Machine-learning estimates for possibly hypothetical materials:

formula; symmetry; method; remark; result
Lu₆In₅AlO₁₈; Cm; ML-r2SCANh; -; predicted VBM–CBM gap 3.31 eV
Al₇Ta₃N₁₂; P31m; ML-DFT-PBEsol; -; ΔHf -1.25 eV/atom
Ag16Sn7RuTe8S16; P1; ML-r2SCAN+rVV10; -; predicted VBM–CBM gap 0.38 eV
monolayer ZrSe2 on NbC(100); -; ML-r2SCAN+rVV10; -; ideal work of separation (unrelaxed) 0.95 J/m²
amorphous Ag50Hf50 oxide; -; ML-r2SCAN+rVV10; a learned potential made the glass; formation energy E_f -2.54 eV/atom
SnO₂(110)/Bi₂O₂Se(103); -; ML-r2SCAN+rVV10 with HSE06 band edges; -; Ev(film) - Ev(substrate) -2.28 eV
TlAlF₄; I4/mcm; ML-DFT-r2SCAN; -; effective hole mass 2.02 m₀
82.4TeO₂·10.6Al₂O₃·7.1Nb₂O₅ glass; -; ML-r2SCAN+rVV10; a learned potential made the glass; density (d) 5.06 g/cm³